{"formula": "Ni(100) [Fm-3m]/YAg(111) [Pm-3m] stack, coincidence cell 3", "xc": "ML-r²SCAN+rVV10", "remark": "this method failed a lab check", "ideal work of separation (W_sep) [J m⁻²]": 3.34}
{"formula": "C6H12N4O6", "sg": "P21/c", "xc": "ML-r²SCAN+rVV10", "hole mass [m₀]": 8.4}
{"formula": "rhombohedral Mg-Ru-Fe compound Mg6RuFe12", "sg": "R-3", "xc": "ML-r2SCAN", "ΔHf [eV atom⁻¹]": 0.16}
{"formula": "RbCoN", "sg": "P4/nmm", "case": "(001) surface", "xc": "ML-r2SCAN", "work function Φ [eV]": 2.41}
{"formula": "BaRh2PdPt4Al4", "sg": "I4/mmm", "xc": "ML-r2SCAN", "ΔHf [eV atom⁻¹]": -0.96}
{"formula": "monoclinic ordered Cs0.5Li0.5ClF4", "sg": "C2/m", "xc": "ML-r2SCAN", "electron band mass [m₀]": 3.2}
{"formula": "C8H14O12Sr2", "sg": "P21/c", "xc": "ML-HSE06", "electronic contribution to the dielectric constant": 2.47}
{"formula": "bilayer MgBi2Se4", "xc": "ML-r²SCAN+rVV10", "remark": "this method failed a lab check", "work of adhesion (Wad) [J m⁻²]": 0.285}